Within an ML model of a dielectric-dependent hybrid+SOC, the Sr₀.₅Pb₀.₅Zr₀.₂₅Ti₀.₇₅O₃/KTa₀.₅Sb₀.₅O₃ heterojunction on Sr₀.₅Pb₀.₅Zr₀.₂₅Ti₀.₇₅O₃(001) (remark: this method failed a lab check) is found to have a hole barrier from the first layer into the second of 1.45 eV.
Within ML-r2SCAN+rVV10 with HSE06 band edges, monolayer h-BN on V(110) (remark: this method failed a lab check) is found to have an electron barrier of 1.95 eV.
Within ML-r2SCAN with HSE06 band edges, a chromium-for-bismuth substitution in Cu₂BiLaO₂Se₂ (space group P4mm) (remark: further charges may be stable) is found to have a transition level above valence band (0/-1) of 0.69 eV.
monolayer WSe₂ on an Au(111) electrode was studied in ML-r2SCAN+rVV10 with HSE06 band edges (remark: this method failed a lab check), where its electron barrier equals 0.93 eV.